Machine-learning estimates, not calculations

compound  functional  remark  work of separation [J/m²]
Fm-3m Au(111) on R-3m HgIn(01-12)  ML-estimated r2SCAN+rVV10  -  1.64
R-3m LiPb(10-11) on C2/c LuNbO4(110)  ML-estimated r2SCAN+rVV10  this method failed a lab check: work of separation  1.38
PtCoO$_2$ (0001) on top of ScSi (010)  ML-estimated r2SCAN+rVV10  -  5.12
PtCoO$_2$ (0001) on top of BeO (0001)B  ML-estimated r2SCAN+rVV10  this method failed a lab check: work of separation  3.08